| formula | space group | method | result |
|---|---|---|---|
| B2OS2 | Imm2 | ML-r2SCAN | volume 12.7 Å³ per atom |
| cubic Sc₂O₃ (110)/orthorhombic BiGaO₃ (001) heterointerface, coincidence cell 2 | - | ML-r2SCAN+rVV10 with HSE06 band edges | conduction offset (film less substrate) 1.98 eV |
| Y₄Ho₆Si₄C₃ | C2/m | ML-r2SCAN | states at Fermi level 0.361 per eV per atom |
| Y₄MgPd₃ | Pmmm | ML-r2SCAN | interband ε2 (1 eV) 23.8 |